Machine-learning estimates, not calculations

In(001) [I4/mmm]/Mo₅Si₃(110) [I4/mcm] stack | ML-r2SCAN+rVV10 | work of separation: 2.39 J/m²
I4/mmm Th2N2Te(101) on I41/amd HfSiO4(110) | ML-r2SCAN+rVV10 | work of separation: 0.74 J/m²
Nb₂GaC(101̄0) [P6₃/mmc]/TbPO₄(100) [I4₁/amd] stack | ML-r2SCAN+rVV10 (remark: this method failed a lab check: work of separation) | work of separation: 0.82 J/m²
F-43m ScNiSb(110) on I-42d ZnSnAs2(110) | ML-r2SCAN+rVV10 | work of separation: 2.1 J/m²
Ga(100) [Cmce]/PtSi(100) [Pnma] stack | ML-r2SCAN+rVV10 | work of separation: 1.99 J/m²
P6/mmm AlB2(10-12) on P63/mmc Hf(10-10) | ML-r2SCAN+rVV10 | work of separation: 4.26 J/m²
NbC(100) [Fm3̄m]/LaTe(100) [Fm3̄m] stack | ML-r2SCAN+rVV10 | work of separation: 1.4 J/m²
Mo(100) [Im3̄m]/GaSe(0001) [P6̄m2] stack | ML-r2SCAN+rVV10 (remark: this method failed a lab check: work of separation) | work of separation: 1.6 J/m²
Pa(110) [I4/mmm]/CaZnF₄(101) [I4₁/a] stack | ML-r2SCAN+rVV10 (remark: this method failed a lab check: work of separation) | work of separation: 2.68 J/m²
P42/n Zr3Ge(100) on P4/nmm PaAs2(001) | ML-r2SCAN+rVV10 | work of separation: 2.52 J/m²
CdS(112̄0) [P6₃mc]/PbSe(100) [Fm3̄m] stack | ML-r2SCAN+rVV10 | work of separation: 0.38 J/m²
TiSi(210) [Pnma]/BaMg₂Bi₂(101̄1) [P3̄m1] stack | ML-r2SCAN+rVV10 (remark: this method failed a lab check: work of separation) | work of separation: 0.95 J/m²
ScB₁₂(110) [Fm3̄m]/Ti₃InN(111) [Pm3̄m] stack | ML-r2SCAN+rVV10 | work of separation: 4.55 J/m²
ZrSiS(001) [P4/nmm]/AcH₂(110) [Fm3̄m] stack | ML-r2SCAN+rVV10 | work of separation: 1.29 J/m²
Cmcm TiSi2(001) on P4/mmm FeNi(101) | ML-r2SCAN+rVV10 | work of separation: 3.73 J/m²
P6/mmm VB2(10-12) on I4/mmm TiAl3(001) | ML-r2SCAN+rVV10 | work of separation: 4.07 J/m²